Estimates for ideal, clean interfaces

Calculations on the Pt2Si(101)/VIr3(111) interface with estimated r2SCAN+rVV10 yield a work of separation W_sep of 3.41 J/m^2. Calculations on Pm-3m YB6(110) on F-43m SiGe(110) with estimated r2SCAN+rVV10 (remark: this method failed a lab check: work of separation) yield a work of separation W_sep of 2.79 J/m^2.